Learned estimates of DFT results (not first-principles results):

CaMn4SnCl8F6 (space group R-3) by ML-r2SCAN+U → hydrostatic bulk modulus 27 GPa
intermetallic Al2Sr3Ga2 (space group C2/m) by ML-r2SCAN meta-GGA → hydrostatic bulk modulus 34 GPa
Nb3C (space group Pnma) by ML-r2SCAN meta-GGA → hydrostatic bulk modulus 216 GPa
LaIn3O6 (lanthanum indium oxide) (space group C2) by ML-r2SCAN meta-GGA → hydrostatic bulk modulus 144 GPa